{"compound": "trigonal As20 Ba6 La9", "space_group": "No. 164", "method": "ML-r²SCAN+rVV10", "Drude plasma energy ħΩ_p [eV]": 2.26}